Estimates, from a fitted model

# ML-estimated bandgap [electronvolts]; ML-estimated total thermal conductivity [W/(m K)]; ML-estimated elastic modulus E [GPa]; ML-estimated bulk modulus [GPa]; ML-estimated high-frequency relative permittivity
CsSc0.85Ti2Al0.15O6 is 3.6, 1.8, 152, 110, 4.26
Al0.9Fe0.1VTe2O8 is 2.5, 2.0, 92, 50, 4.54
In2SN2O11 is 4.4, 1.8, 36.0, 30, 2.65
Co0.94Fe0.06AsS (Pca2_1) is 0.48, 11, 238, 140, 18.3
SrB12 is 0.9, 35, 403, 190, 8.2
Cd0.98Zn0.02SiAs2 is 1.5, 4.1, 85, 73, 10.8
Bi1.63In0.37Se3 is 0.56, 0.57, 44.9, 44, 18.2
Ba3Li2Sn2S8 is 2.7, 1.0, 53, 37, 5.0